Neural-network predictions for materials that may not exist (not calculations):

amorphous 37.9Al2O3-48.3SrO-13.8SiO2 (mol%) was studied in ML-r2SCAN+rVV10 (remark: a learned potential made the glass), where its Young's modulus equals 81 GPa. amorphous Ca61Co39 oxide was studied in ML-r2SCAN+rVV10 (remark: a learned potential made the glass), where its Young's modulus equals 73 GPa.